Values estimated by a neural network for possibly hypothetical materials.

Compound, Symmetry, Case, Method, Remark, Result
orthorhombic Na2V2H3 (100), Pbam, -, ML-r²SCAN, -, work function φ 2.80 eV
monoclinic TiZr5O12, Pc, -, ML-r²SCAN+rVV10, -, me* 8.1 m0
triclinic Mo6LiNa3Se8, P-1, -, ML-r²SCAN, -, predicted E_gap 1.34 eV
tetragonal Sn2AgMgBa, I-4m2, -, ML-r²SCAN, -, shear modulus G 28.4 GPa
Au2ZnGeS4, Cmcm, -, ML-r²SCAN, -, "average lattice thermal conductivity κL at 300 K without isotope scattering (Boltzmann transport equation, r2SCAN) 2.17 W/mK"
In2SnTe, Pban, -, ML-HSE06 with spin-orbit coupling, -, predicted E_gap 0.04 eV
MgCoF6, C2221, -, ML-r²SCAN, -, shear modulus G 37.8 GPa
orthorhombic SnGa2AlSr, Imm2, -, ML-r²SCAN, -, predicted E_gap 0.00 eV
Ba0.5Pb0.5SnO3/CaSn0.25Ti0.75O3 heterojunction on LaGaO3(001), -, -, an ML model of a dielectric-dependent hybrid with spin–orbit coupling, this method failed a lab check, Ec(CaSn0.25Ti0.75O3) - Ec(Ba0.5Pb0.5SnO3) 0.58 eV
tetragonal Ga10CoMg4O20, I4_1/a, -, ML-HSE, -, E_f -2.17 eV/atom
"trigonal Ag2F(01-11)/InSe(0001) (P6_3/mmc) junction, coincidence cell 2", -, -, ML-r²SCAN+rVV10, this method failed a lab check, ideal work of separation (W_sep) 0.52 J/m^2
hexagonal Mn2Ti8Ca3O20 (11-21), P-6, from the bulk band edges, ML-r²SCAN+U, -, valence band maximum below the vacuum level 4.12 eV
AcMg11Al14Ag2O36, C2, -, ML-HSE, -, ε∞ 3.56
orthorhombic HgBaGeTe4, Ama2, -, ML-HSE, -, predicted E_gap 1.00 eV
orthorhombic Tl2RuLa5 (041), Pbam, -, ML-r²SCAN, -, work function φ 3.06 eV
amorphous Ge43Si40Se17, -, -, ML-r²SCAN+rVV10, a learned potential made the glass, E 80 GPa